ML estimates for possibly hypothetical materials.

| crystal | functional | remark | work of separation [J/m²] |
|---|---|---|---|
| fcc Cu(111) on monoclinic Bi2O3(010) | ML-r2SCAN+rVV10 | this method failed a lab check | 0.8 |
| Pnma CaH2(011) on P-3m1 Sm2O2S(0001) | ML-r2SCAN+rVV10 | this method failed a lab check | 1.1 |
| tetragonal Ni3P(110) on cubic PtSn2(110) | ML-r2SCAN+rVV10 | this method failed a lab check | 1.8 |
| trigonal TiS2(0001) on tetragonal ZnSnP2(101) | ML-r2SCAN+rVV10 | this method failed a lab check | 0.5 |
| trigonal Sm2O2S(0001) on cubic AlAs(100) | ML-r2SCAN+rVV10 | this method failed a lab check | 1.4 |
| cubic TiN(100) on cubic InP(110) | ML-r2SCAN+rVV10 | this method failed a lab check | 0.8 |
| TaN(10-10) [P-6m2] on monoclinic PaOBr3(10-1) | ML-r2SCAN+rVV10 | this method failed a lab check | 0.2 |
| bct In(110) on hexagonal MoSe2(0001) | ML-r2SCAN+rVV10 | this method failed a lab check | 0.4 |
| orthorhombic BaPdS2(110) on cubic Cs2SnCl6(111) | ML-r2SCAN+rVV10 | this method failed a lab check | 0.4 |
| orthorhombic HfSi(001) on tetragonal LaCuOS(102) | ML-r2SCAN+rVV10 | this method failed a lab check | 1.6 |
| tetragonal Ni3P(110) on tetragonal CuGaSe2(101) | ML-r2SCAN+rVV10 | this method failed a lab check | 1.2 |
| monoclinic HfSe3(10-1) on tetragonal Sr4As2O(001) | ML-r2SCAN+rVV10 | this method failed a lab check | 0.8 |
| B1 KF(100) on cubic RuSe2(100) | ML-r2SCAN+rVV10 | this method failed a lab check | 0.3 |
| cubic TlBr(110) on C-type Lu2Si2O7(010) | ML-r2SCAN+rVV10 | this method failed a lab check | 0.9 |
| cubic Ir(111) on tetragonal AgTcO4(001) | ML-r2SCAN+rVV10 | this method failed a lab check | 1.5 |
| hexagonal La(0001) on tetragonal CuInSe2(110), lattice match 2 | ML-r2SCAN+rVV10 | this method failed a lab check | 2.2 |